A fitted model's guesses for materials that may not exist (not simulated directly):

We ran ML-DD-RSH-CAM on a niobium atom occupying a tin lattice site in SnSr₆O₈ [Fm3̄m] (remark: further charges may be stable) and found that its transition level ε(0/-) measured from the VBM is 5.8 eV. We ran ML-hybrid DFT (HSE06) on a manganese atom occupying a platinum lattice site in PtPdNaO₄ [Imma] (remark: further charges may be stable) and found that its transition level ε(0/-) measured from the VBM is 1.3 eV. When the copper vacancy in CdCu₂GeO₂S₂ [C2] is calculated with ML-hybrid DFT (HSE06) (remark: further charges may be stable), the transition level ε(0/-) measured from the VBM is 0.1 eV. When a carbon atom occupying a magnesium lattice site in Mg₅BaAs₄ [P3̄m1] is calculated with ML-hybrid DFT (HSE06) (remark: further charges may be stable), the transition level ε(0/-) measured from the VBM is 1.1 eV. We ran ML-hybrid DFT (HSE06) on an iron atom occupying a calcium lattice site in gamma-tricalcium phosphate (remark: further charges may be stable) and found that its transition level ε(0/-) measured from the VBM is 5.2 eV. When N vacancy in ThCdAsN [R-3m] is calculated with ML-hybrid DFT (HSE06) (remark: further charges may be stable), the transition level ε(0/-) measured from the VBM is 1.4 eV. We ran ML-hybrid DFT (HSE06) on Er on Ge's site in SrCu2GeS4 [P3221] (remark: further charges may be stable; 4f levels left out) and found that its transition level ε(0/-) measured from the VBM is 0.2 eV. When a silicon atom occupying an arsenic lattice site in tetragonal arsenic(V) oxide is calculated with ML-hybrid DFT (HSE06) (remark: further charges may be stable), the transition level ε(0/-) measured from the VBM is 0.8 eV. When a carbon atom occupying a tellurium lattice site in InY₃Te₆ [Cmc2₁] is calculated with ML-hybrid DFT (HSE06) (remark: further charges may be stable), the transition level ε(0/-) measured from the VBM is 0.4 eV. We ran ML-r2SCAN with HSE06 band edges on N on O's site in Ba3GeO5 [P4/ncc] (remark: further charges may be stable) and found that its transition level ε(0/-) measured from the VBM is 1.4 eV. When Pb on As's site in AsSb3S6 [R-3m] is calculated with ML-r2SCAN+rVV10 with HSE06 band edges (remark: further charges may be stable), the transition level ε(0/-) measured from the VBM is 0.0 eV. When a lithium atom occupying a calcium lattice site in dicalcium silicate [I4/mmm] is calculated with ML-r2SCAN with HSE06 band edges (remark: further charges may be stable), the transition level ε(0/-) measured from the VBM is 0.9 eV. We ran ML-DD-RSH-CAM on the tellurium vacancy in Ga₂Ba₄Te₂Se₅ [P4/mbm] (remark: further charges may be stable) and found that its transition level ε(0/-) measured from the VBM is 2.2 eV. When the nitrogen self-interstitial in NbMg₂N₃ [Ccc2] is calculated with ML-r2SCAN with HSE06 band edges (remark: further charges may be stable), the transition level ε(0/-) measured from the VBM is 2.3 eV. We ran ML-r2SCAN with HSE06 band edges on Si on B's site in CaAl2O(BO3)2 [R-3c] (remark: further charges may be stable) and found that its transition level ε(0/-) measured from the VBM is 4.7 eV. When a lithium atom occupying a strontium lattice site in Bi₂Mg₂Sr [P3̄m1] is calculated with ML-DD-RSH-CAM (remark: further charges may be stable), the transition level ε(0/-) measured from the VBM is 0.0 eV. We ran ML-r2SCAN with HSE06 band edges on a platinum atom occupying an oxygen lattice site in NaCaSiO₄H [P2₁] (remark: further charges may be stable) and found that its transition level ε(0/-) measured from the VBM is 3.8 eV. We ran ML-DD-RSH-CAM on a cobalt atom occupying a calcium lattice site in calcium thiogallate [Fddd] (remark: further charges may be stable) and found that its transition level ε(0/-) measured from the VBM is 2.9 eV. We ran ML-r2SCAN+rVV10 with HSE06 band edges on C on O's site in HAsTeO5 [P21/c] (remark: further charges may be stable) and found that its transition level ε(0/-) measured from the VBM is 2.6 eV. We ran ML-r2SCAN with HSE06 band edges on the selenium vacancy in RhCuSe₂ [P2₁/m] (remark: further charges may be stable) and found that its transition level ε(0/-) measured from the VBM is 0.8 eV. We ran ML-DD-RSH-CAM on a carbon atom occupying an arsenic lattice site in AlZnAsSe [R3m] (remark: further charges may be stable) and found that its transition level ε(0/-) measured from the VBM is 0.1 eV. When a niobium atom occupying a zirconium lattice site in ZrBa₂O₄ [I4/mmm] is calculated with ML-hybrid DFT (HSE06) (remark: further charges may be stable), the transition level ε(0/-) measured from the VBM is 4.4 eV. When a silicon atom occupying a vanadium lattice site in BVO [I4₁/amd] is calculated with ML-r2SCAN with HSE06 band edges (remark: further charges may be stable), the transition level ε(0/-) measured from the VBM is 0.5 eV. When Te on Se's site in In2Te2Se [Imm2] is calculated with ML-DD-RSH-CAM (remark: further charges may be stable), the transition level ε(0/-) measured from the VBM is 1.9 eV. When Eu on Sc's site in BaCuScTe2Se [Cmcm] is calculated with ML-DD-RSH-CAM (remark: further charges may be stable), the transition level ε(0/-) measured from the VBM is 0.4 eV. When Al on Ge's site in BaGeO3 [C2/c] is calculated with ML-r2SCAN with HSE06 band edges (remark: further charges may be stable), the transition level ε(0/-) measured from the VBM is 1.5 eV. When N on O's site in CuVO3 [R-3] is calculated with ML-r2SCAN with HSE06 band edges (remark: further charges may be stable), the transition level ε(0/-) measured from the VBM is 0.3 eV. When Ir on Ta's site in Ta2Ir2SnGe [Pm] is calculated with ML-r2SCAN with HSE06 band edges (remark: further charges may be stable), the transition level ε(0/-) measured from the VBM is 0.9 eV. When a titanium atom occupying a vanadium lattice site in trivanadium heptoxide [P1] is calculated with ML-PBE0 (remark: further charges may be stable), the transition level ε(0/-) measured from the VBM is 1.0 eV. When an arsenic atom occupying an oxygen lattice site in TcReMg₆RbO₁₂ [I4₁/a] is calculated with ML-hybrid DFT (HSE06) (remark: further charges may be stable), the transition level ε(0/-) measured from the VBM is 1.8 eV. We ran ML-r2SCAN with HSE06 band edges on a gallium antisite on the sulfur site in gallium(III) sulfide [P6₁22] (remark: further charges may be stable) and found that its transition level ε(0/-) measured from the VBM is 2.0 eV. We ran ML-r2SCAN with HSE06 band edges on C on Sb's site in NaCaSb [P-62m] (remark: further charges may be stable) and found that its transition level ε(0/-) measured from the VBM is 0.6 eV.